Predictions of a model fitted to DFT (not simulated directly):

compound & functional & remark & result \\
\hline
amorphous Si59B27Al9La5 oxide & ML-r2SCAN & a learned potential made the glass & static relative permittivity 4.69 \\
Zn$_{0.4375}$Cd$_{0.5625}$Se/Hg$_{0.5}$Cd$_{0.3125}$Mg$_{0.1875}$Se heterojunction grown on Ge(110) & ML-HSE06 + spin-orbit coupling & this method failed a lab check & conduction band offset ΔE$_{c}$ (positive if lower in Zn$_{0.4375}$Cd$_{0.5625}$Se) -0.66 eV \\